We used a machine-learned model to estimate what the named method would give for every value below; these are not calculations or measurements. Some random noise has been added.

The ML-HSE06 pair binding energy (neutral charge states, negative if unbound) for a complex of the Zr_i defect and substitutional Sb on the Sn site at nearest-neighbour separation in rutile SnO2 is 0.4 eV.
Next is S at an interstitial site at the Ti2Ga3/Ge(111) interface (remark: an idealized interface), where ML-r2SCAN puts the segregation energy at about -2.6 eV.
ML-r2SCAN puts the interfacial dopant segregation energy for a single P atom replacing Si at the boundary between SiGe(110) and a film of Ir2Si (remark: an idealized interface) at -0.9 eV.
Property: relaxed work of separation; system: a layer of RuAl(110) on a substrate of SrHfO3(001) (orthorhombic perovskite structure) with Al impurities at 1.3e15 cm⁻² sandwiched between them (remark: this method failed a lab check: a work of adhesion's change between two substrates); ML-r2SCAN+rVV10 value: about 1.76 J/m2.
Estimated pair dissociation energy (energy needed to split the neutral pair into isolated neutral defects) for the first-neighbour pair formed by the Cl_i defect and the Cu interstitial in GeO2 (P42/mnm) (ML-HSE06): 2.33 eV.
According to ML-r2SCAN, the interfacial dopant segregation energy for one Ag atom in an interstitial position at the boundary between Si(111) and a film of NbGe2 (remark: an idealized interface) equals about -2.3 eV.
In ML-r2SCAN, the relaxed work of separation (cost per unit area of detaching the film, with the impurity on the more favourable face) associated with Cd(0001) on FeSi-type CoSi(110) with 7.4e14 atoms/cm² of P where the two meet (remark: not checked against measurements) is 0.49 J/m².
As for the Cl_O substitutional defect next to Fe at an interstitial site in litharge-type SnO, the binding energy (drop in energy from two distant neutral defects to one neutral pair) with ML-HSE06 comes out at 0.5 eV.
With the ML-r2SCAN functional, the segregation energy for an interstitial Au atom in the interfacial region of HfC (rock salt)/SiGe(001) (remark: an idealized interface) works out to -3.04 eV.
The ML-r2SCAN result for the work of adhesion (energy per area to part the interface into relaxed surfaces, leaving the impurity where the energy is lower) of the CoAl(110)/rhombohedral MoB2-type MoB2(01-12) interface with Cl impurities at 7.7e14 cm⁻² (remark: not checked against measurements) is 0.51 J/m².
For the Cr(110)/rock salt-type KCl(110) interface with C at a coverage of 0.72 ML (remark: not checked against measurements), the separation energy per unit area (after relaxation, impurity kept on the side that minimizes the energy) expected from ML-r2SCAN is about 0.17 J/m2.
For the relaxed work of adhesion of a film of Ti(0001) on rhombohedral trifluoride-type AlF3(10-10) with 13.3 atoms of Cl per square nanometre at the interface (remark: not checked against measurements), ML-r2SCAN yields about 0.05 J/m2.
Within the ML-HSE06 approximation, the binding energy (cost of moving the two defects far apart, all species neutral) for the vanadium-on-Ge substitution adjacent to a single Ru interstitial in germanium takes the value about 1.7 eV.
For the interfacial work of separation (both surfaces relaxed, impurity retained by the one that binds it more strongly) of Ru(0001) on MoO2(010) (tugarinovite structure) with 2.5e14 O atoms per square centimetre where the two meet (remark: this method has passed no lab check, and failed one on pairs that react), ML-r2SCAN+rVV10 yields 2.2 J/m2.
Note on substitutional Na directly beside a substitutional Hf atom in germanium: neutral-state binding energy with ML-HSE06 is about 2.5 eV.
